Estimated by a model fitted to DFT

zinc-blende GaAs, S on the As site next to Nb on the Ga site | estimated HSE06 hybrid DFT (remark: shallow levels aren't counted) | ε(2+/+) − Ev: 0.14 eV
monoclinic HfO2 (space group No. 14), Lu on the Hf site next to Al on the Hf site | ML-predicted HSE06 hybrid DFT (remark: shallow levels aren't counted) | ε(0/2−) − Ev: 1.43 eV
Ge-I, substitutional Zn impurity next to a substitutional Sn impurity | ML-estimated HSE06 hybrid DFT (remark: shallow levels aren't counted) | ε(−/2−) − Ev: 0.18 eV
3C-SiC, Mn interstitial next to Sb on the Si site | ML-HSE06 hybrid DFT (remark: shallow levels aren't counted) | ε(3+/2+) − Ev: 0.41 eV